K2MoAs2O9 (space group P-1) / ML-r2SCAN / hole mass 13 m_e
CaCuLaSe₃ (space group Pnma, orthorhombic) / ML-r²SCAN+rVV10 / hole mass 1.2 m_e
Br₄Fr₄I₂Zn (space group P4̄, tetragonal) / ML-r²SCAN+rVV10 / hole mass 5 m_e
Ag₁₆NbRb₈Se₃₂Ta₇ (space group Fmm2, orthorhombic) / ML-r²SCAN+rVV10 / hole mass 1.4 m_e
K₃O₆Rb₂Tc (space group C2/m, monoclinic) / ML-r2SCAN / hole mass 9 m_e
Ge₂InO₆Sn (space group P1, triclinic) / ML-r²SCAN+U / hole mass 2.3 m_e
Mg31TiO32 (space group P321) / ML-r2SCAN / hole mass 37 m_e
O₄PdSc₂ (space group I4̄2m, tetragonal) / ML-r²SCAN+rVV10 / hole mass 2.6 m_e
BaZn2(SeO3)2Cl2 (space group R-3m) / ML-r2SCAN / hole mass 5 m_e
clinopyroxene Ge₂NaO₆Sc / ML-r2SCAN / hole mass 4 m_e
Rb2Cu2TeS (space group Pmmn) / ML-r2SCAN / hole mass 0.8 m_e
Li₂CuAl₂O₄F₆·2H₂O (space group P2₁/c, monoclinic) / ML-r2SCAN / hole mass 13 m_e